These calculated values have been blurred a little, so none is exact

monoclinic zirconium oxide, complex of a F interstitial and a Ti substitutional on Zr (F_i–Ti_Zr) | approximate hybrid DFT (HSE06) (remark: the host may rearrange around Ti_Zr–F_i(0); Ti_Zr–F_i can rearrange into a lower defect; the host may rearrange around F_i(0); F_i can rearrange into a lower defect) | E_b ((Ti_Zr–F_i)^{0} from Ti_Zr^{0} + F_i^{0}, positive = bound): 0.07 eV
wurtzite gallium(III) nitride, complex of a Fe substitutional on Ga and an As substitutional on N (FeGa–AsN) | approximate hybrid DFT (HSE06) | E_b (neutral defects, positive = bound): 0.63 eV
m-hafnium dioxide, complex of a missing O atom and a Lu substitutional on Hf (VO–LuHf) | approximate hybrid DFT (HSE06) | (-1/-2) CTL above the VBM: 6.01 eV
alpha-aluminium oxide in R-3c, complex of a Zn substitutional on Al and a Cl substitutional on O (ZnAl–ClO) | approximate hybrid DFT (HSE06) | E_b (Fermi level in the middle of the gap, positive = bound): 1.19 eV
4H-silicon carbide, complex of a P substitutional on Si and a C antisite on the Si site (PSi–CSi) | approximate hybrid DFT (HSE06) | E_b (neutral defects, positive = bound): 0.72 eV